Properties predicted by machine learning for materials that may not exist (not first-principles results)

ML-r2SCAN+rVV10, quasi-harmonic to first order predicts that GeONH in C2/m, no. 12 has a mean linear thermal expansion coefficient at room temperature from r2SCAN of 8.0 10⁻⁶/K.
ML-r2SCAN+rVV10 predicts that GdAgTe₂ in P-42₁m, no. 113 has a mean linear CTE at room temperature of 13.4 10⁻⁶/K.